Estimates, from a fitted model

For each compound: ML-estimated lattice parameter [Angstrom]; ML-estimated heat conductivity [W m⁻¹ K⁻¹]; ML-estimated formation enthalpy per atom [eV/atom]; ML-estimated bulk modulus [GPa]; ML-estimated Debye θ [K]
Eu3Sb5Te (P63/mcm), 9.29, 1.24, -1.03, 40, 178
Ti5FeTe2 (I4/mcm), 9.48, 3.43, -0.54, 110, 318
Tl3NbSe4 (I-43m), 7.92, 0.330, -0.58, 24, 116
GdNi0.15Cu0.85Al3 (I4mm), 4.364, 29.5, -0.48, 90, 397
Se0.85S0.15 (R-3m), 6.65, 1.11, 0.02, 15, 152
Zn2MnB2 (P4/mbm), 5.202, 20.2, -0.17, 140, 504
CsNa2FeC6N6 (Fm-3m), 10.12, 1.65, -0.18, 27, 270
Ce4MgV (F-43m), 11.58, 1.07, -0.05, 36, 158
CeIn4P2Rh (P4/mmm), 4.497, 9.0, -0.64, 79, 239
DyAgSe2 (R-3m), 5.399, 0.92, -1.36, 56, 198
TbCo9N4 (I4/mcm), 7.24, 4.17, -0.26, 200, 426
CrTlTe4 (F-43m), 8.16, 1.39, -0.24, 32, 146
Sm2Fe3Ge5 (P4/mnc), 7.60, 1.87, -0.52, 110, 338
K8Zn15.2Cu2.8Sb28 (Pm-3n), 10.86, 3.35, -0.27, 41, 212
LaNb2Pd2 (I4/mmm), 4.052, 16.2, -0.41, 120, 210
Pd2.832Au0.216Si0.0952Sn0.8568 (Pm-3m), 4.135, 19.7, -0.51, 160, 275
CoMgSb2 (Fm-3m), 6.42, 15.8, -0.31, 76, 296
RbZr2As3O12 (R-3c), 8.27, 3.42, -2.37, 58, 391